These calculated values have been blurred a little, so none is exact

crystal  symmetry  case  functional  remark  result
monoclinic HfO<sub>2</sub>  -  (C<sub>O</sub> + La<sub>Hf</sub>) complex  approximate DFT-HSE06  -  pair binding energy for C<sub>O</sub>[−] + La<sub>Hf</sub>[−] → (C<sub>O</sub>-La<sub>Hf</sub>)[2−] (> 0 is attractive) 0.5 eV
4H-SiC  -  (As<sub>Si</sub> + N<sub>i</sub>) complex  approximate DFT-HSE06  N_i can rearrange into a lower defect  pair binding energy for n-type limit, E<sub>F</sub> = E<sub>c</sub> (> 0 is attractive) 0.58 eV
monoclinic ZrO2  P21/c  Si on Zr's site next to interstitial O  approximate DFT-HSE06  -  pair binding energy for neutral defects (> 0 is attractive) 0.55 eV